Machine-learning estimates, not calculations

{"formula": "sapphire (Al2O3)", "case": "(C(i) + K(Al)) complex", "xc": "surrogate HSE", "binding energy of the complex (K(Al)′′ + C(i)^{•} → (K(Al)-C(i))′, energy cost of separating the pair) [eV]": 1.69}
{"formula": "wurtzite AlN", "sg": "P63mc", "case": "Be on Al's site next to interstitial C", "xc": "estimated HSE", "binding energy of the complex (Be(Al)′ + C(i)^{••} → (Be(Al)-C(i))^{•}, energy cost of separating the pair) [eV]": 3.03}